Properties predicted by machine learning for known or invented materials

| Formula | Symmetry | Method | Remark | Result |
|---|---|---|---|---|
| CuZn(110) on B-ended MgB2(10−14) (aluminium diboride structure) | - | ML-r2SCAN+rVV10 | this method failed a lab check | interface separation energy 2.2 J/m² |
| InAl3Te4 | P63mc | ML-r2SCAN+rVV10 | - | average LTC at room temperature excluding isotope scattering, from r2SCAN Boltzmann transport calculations 10 W/(m·K) |